A fitted model's guesses for real and hypothetical materials (not first-principles results).

* orthorhombic sodium barium niobium oxide (NaBaNbO4) [Pnma]: ML-r²SCAN bulk modulus K 53 GPa
* non-crystalline Y0.58Si0.36Sr0.06O1.65: an ML model of a learned potential mass density 4.26 g/cm3
* cubic CaSe (100)/rhombohedral Bi2GeTe4 (0001) stack: ML-r²SCAN+rVV10 with HSE06 band edges valence band step from Bi2GeTe4 to CaSe -0.06 eV
* orthorhombic intermetallic CaAg2 [Imma], (011) facet: ML-r²SCAN surface energy σ 0.76 J m-2
* β-AlxIn1−xGaO3 (x = 0.75)–β-(AlxGa1−x)2O3 (x = 0.625) heterointerface, coherently strained to (001)-oriented β-Ga2O3: an ML model of a dielectric-dependent hybrid with spin–orbit coupling (remark: this method failed a lab check) conduction band step from β-Al0.75In0.25GaO3 to β-Al1.25Ga0.75O3 0.65 eV
* hexagonal AgB2CuO4 [P-6m2], Cu-on-Ag antisite defect, at the chemical potential limit most favorable to the defect: ML-r²SCAN with HSE06 band edges (remark: further charges may be stable) formation energy ΔEf with the Fermi level at the center of the bandgap -0.01 eV
* cubic intermetallic LiZrPdAl [F-43m]: ML-HSE06 estimated band gap 1.07 eV
* triclinic Ge3O12V2 [P-1]: ML-r²SCAN+U (remark: without LO-TO splitting) highest Γ-point phonon frequency 1109 cm-1